Estimated by a model fitted to DFT

ML-predicted r2SCAN+rVV10 run on film of monoclinic BiScO3(010) on perovskite LaLuO3(001) finished: work of separation = 2.65 J/m²
ML-predicted r2SCAN+rVV10 run on film of cubic Mo3Ge(111) on tetragonal MoSi2(110) finished: work of separation = 4.09 J/m²
ML-predicted r2SCAN+rVV10 run on film of cubic TiC(100) on cubic PrN(100) (remark: this method failed a lab check: work of separation) finished: work of separation = 1.18 J/m²
ML-predicted r2SCAN+rVV10 run on film of trigonal Zr5Te6(11-20) on InSe(0001) [P63/mmc] (remark: this method failed a lab check: work of separation) finished: work of separation = 0.53 J/m²
ML-predicted r2SCAN+rVV10 run on film of monoclinic Nb2Se(001) on B20 PdGa(100) finished: work of separation = 1.42 J/m²
ML-predicted r2SCAN+rVV10 run on film of L12 Ni3Si(111) on cubic ScSb(100) finished: work of separation = 2.23 J/m²
ML-predicted r2SCAN+rVV10 run on Fe(110)–rhenium diboride-structured ReB2(11−20) interface (remark: this method has passed no lab check, and failed one on pairs that react) finished: work of separation = 4.84 J/m²
ML-predicted r2SCAN+rVV10 run on P63/mmc NiSb(10-11) on F-43m AlAs(100) (remark: this method failed a lab check: work of separation) finished: work of separation = 1.87 J/m²
ML-predicted r2SCAN+rVV10 run on P63/mmc MgMoN2(10-12) on R-3m CuCrO2(1-102) finished: work of separation = 1.53 J/m²
ML-predicted r2SCAN+rVV10 run on Fm-3m CeO2(111) on P63mc ZnO(0001)B finished: work of separation = 1.45 J/m²
ML-predicted r2SCAN+rVV10 run on film of tetragonal BaTiO3(100) on cubic MgSe2(100) finished: work of separation = 0.71 J/m²
ML-predicted r2SCAN+rVV10 run on Fm-3m Pt(111) on Pm-3m SrTl(100) finished: work of separation = 3.17 J/m²
ML-predicted r2SCAN+rVV10 run on film of pyrite-type PdSb2(111) on trigonal CaI2(0001) (remark: this method failed a lab check: work of separation) finished: work of separation = 0.47 J/m²
ML-predicted r2SCAN+rVV10 run on Pm-3m LaZn(100) on Fd-3m LaMg2(100) finished: work of separation = 2.06 J/m²
ML-predicted r2SCAN+rVV10 run on I41md NbP(103) on P63/mmc BN(0001) (remark: this method failed a lab check: work of separation) finished: work of separation = 0.34 J/m²
ML-predicted r2SCAN+rVV10 run on P-62m TaN(10-11) on I41/a CaZnF4(001) (remark: this method failed a lab check: work of separation) finished: work of separation = 1.5 J/m²
ML-predicted r2SCAN+rVV10 run on Fm-3m Na2Te(111) on Pnnm RuAs2(101) finished: work of separation = 0.56 J/m²
ML-predicted r2SCAN+rVV10 run on film of L12 VRh3(111) on cubic Fe(111) finished: work of separation = 4.29 J/m²
ML-predicted r2SCAN+rVV10 run on film of tetragonal Zr5Te4(110) on marcasite-type NiSb2(010) finished: work of separation = 1 J/m²
ML-predicted r2SCAN+rVV10 run on CoAl(110) on OsO2(101) (rutile structure) (remark: this method has passed no lab check, and failed one on pairs that react) finished: work of separation = 2.94 J/m²
ML-predicted r2SCAN+rVV10 run on film of trigonal Ta2C(0001) on cubic ScSb(100) finished: work of separation = 2.77 J/m²
ML-predicted r2SCAN+rVV10 run on film of tetragonal Mo3B2(201) on rhombohedral Ni3Se2(10-11) finished: work of separation = 2.48 J/m²
ML-predicted r2SCAN+rVV10 run on Sr(111)–wurtzite-structured ZnO(11−20) interface (remark: this method failed a lab check: a work of adhesion's change between two substrates) finished: work of separation = 1.58 J/m²
ML-predicted r2SCAN+rVV10 run on film of anti-ThCr2Si2-type Gd2BiO2(001) on tetragonal YSi2(001) finished: work of separation = 2.32 J/m²
ML-predicted r2SCAN+rVV10 run on C2/m TaTe2(20-1) on I4/mcm Co2B(211) finished: work of separation = 1.23 J/m²
ML-predicted r2SCAN+rVV10 run on film of antifluorite Ir2P(100) on face-centered cubic Ni(100) finished: work of separation = 5.16 J/m²
ML-predicted r2SCAN+rVV10 run on film of hexagonal Cd(0001) on α-Al(110) finished: work of separation = 1.16 J/m²
ML-predicted r2SCAN+rVV10 run on film of cubic Ta3Al2C(100) on body-centered tetragonal In(101) finished: work of separation = 2.43 J/m²
ML-predicted r2SCAN+rVV10 run on Sr(001)–Al-ended γ-LiAlO2-structured LiAlO2(101) interface (remark: this method failed a lab check: a work of adhesion's change between two substrates) finished: work of separation = 1.63 J/m²
ML-predicted r2SCAN+rVV10 run on film of L12 ThRh3(110) on hexagonal WSe2(0001) (remark: this method failed a lab check: work of separation) finished: work of separation = 1.52 J/m²
ML-predicted r2SCAN+rVV10 run on CuPd(110)–HfO2(001) (baddeleyite type) interface (remark: this method failed a lab check: a work of adhesion's change between two substrates) finished: work of separation = 1.4 J/m²
ML-predicted r2SCAN+rVV10 run on film of orthorhombic Zr2Se(010) on orthorhombic CoGe2(110) finished: work of separation = 3.03 J/m²